Neural-network predictions for known or invented materials

| crystal | symmetry | case | theory | remark | result |
|---|---|---|---|---|---|
| Na<sub>6</sub>BaO<sub>4</sub> | No. 137 | vacant Na site, under the most favorable growth conditions for the defect | ML-r2SCAN with HSE06 band edges | further charges may be stable | formation energy with Fermi level in mid gap 0.20 eV |
| amorphous Si5Sb7Se88 | - | - | ML-r2SCAN+D3 | a learned potential made the glass | predicted gap without tail states 1.50 eV |
| amorphous Ga-Si-O (cation ratio Ga:Si = 54:46) | - | - | ML-r2SCAN+rVV10 | a learned potential made the glass | Young's modulus 73 GPa |
| amorphous In33Hf30Fe26Ga11 oxide | - | - | ML-r²SCAN | a learned potential made the glass | static dielectric constant 16.6 |